crystal; symmetry; functional; luminous transmittance of a 10 nm thick film [%]
Pd₉V₂Hf; P4/mmm, no. 123; ML-DFT-r2SCAN; 12.0
Mn₃Sb₈Pd₂; P3, no. 143; ML-DFT-r2SCAN; 16.3
BiRh2MoGa2; P-3m1; ML-DFT-r2SCAN; 18.9
Zn2RuCu2; I4/mmm; ML-DFT-r2SCAN; 23.7